Neural-network predictions for known or invented materials.

[ML-PBEsol] ZrGeSi in Pc: estimated band-gap energy = 0.0 eV